- Rb3PaTe4 (#65): ML-r2SCAN+rVV10 CBM effective mass 9 m0